Compound	Symmetry	System	Method	Remark	Result
KSeCN	Pnma	(100) surface, from the bulk band edges	ML-r2SCAN+rVV10	-	ionization energy 5.62 eV
Li₃ReH₆	Cmc2₁	-	ML-DFT-r2SCAN	-	static dielectric constant 10.2
CaAu₂O₄	I4₁/a	-	ML-DFT-HSE06	-	estimated band gap 3.39 eV
AlAg2SbS2O8	Aea2	-	ML-r2SCAN+U	-	estimated band gap 2.90 eV
CsCaIn₄Rh₂(100)	Pm	-	ML-DFT-r2SCAN	-	work function 2.37 eV
C₁₇H₂₃NO₄	P1	-	ML-DFT-r2SCAN	-	bulk modulus 10.7 GPa
film of ScSb on AlGaSb₂ (001)	-	-	ML-r2SCAN with HSE06 band edges	this method failed a lab check	electron barrier 0.48 eV
BeMgAs₂O₇	P2₁/c	-	ML-DFT-r2SCAN	-	electron effective mass 0.50 electron masses
CeCrFeO₆	P3̄1c	-	ML-DFT-HSE06	-	estimated band gap 1.60 eV
Pb2B5O9Br	Pnn2	-	ML-r2SCANh	-	static dielectric constant 14.3
a-Nb₀.₈Ho₀.₂O₂.₃ gate dielectric on GaN	-	-	ML-r2SCAN with hybrid band edges	a learned potential made the glass; this method failed a lab check; 4f levels left out	electron barrier 0.92 eV
Cr3O	R32	-	ML-DFT-r2SCAN	-	phonon-limited resistivity at 300 K 100 μΩ cm
glassy Sn₀.₄₁Zn₀.₂₄In₀.₂₃Ga₀.₁₂O₁.₅₉	-	-	ML-DFT-r2SCAN	a learned potential made the glass	static dielectric constant 14.8
YScSO₆	P3̄1c	-	ML-DFT-HSE06	-	electronic permittivity 3.54
Ta₃Co₃N	Fd3̄m	-	ML-r2SCAN+rVV10	-	bulk modulus 256 GPa
ML WSi₂N₄ in contact with NiTe₂	-	-	ML-r2SCAN+rVV10 with HSE06 band edges	this method failed a lab check	electron barrier 1.59 eV
Ru (0001) on BeAl₂O₄ (101) (olivine structure)	-	-	ML-r2SCAN+rVV10 with HSE06 band edges	-	electron barrier 4.71 eV
Ru5Pt4	I4/mmm	-	ML-DFT-r2SCAN	-	estimated band gap 0.00 eV
SrAg₂F₈	I422	-	ML-DFT-HSE06	-	electronic permittivity 2.42
Pt(111) on SiO2(101) (α-cristobalite structure)	-	-	ML-r2SCAN+rVV10 with HSE06 band edges	-	electron barrier 4.67 eV
HgCd2S3	P3m1	-	ML-DFT-r2SCAN	-	electronic permittivity by r2SCAN 6.77
BaAl₂Ge₂O₈	P2₁/c	point defect Al_{Ge}, in the growth that favours it most	ML-r2SCAN with HSE06 band edges	further charges may be stable	formation energy with Fermi level in mid gap 0.75 eV
Pt₃Be/a-ZrO₂, with 4.5 interfacial O atoms per nm²	-	-	ML-DFT-r2SCAN	a learned potential made the glass	unrelaxed work of separation 3.26 J/m²
MgZn₂Ga₂Pd	F222	neutral point defect V_{Ga}, Ga-rich	ML-DFT-r2SCAN	-	formation energy 0.60 eV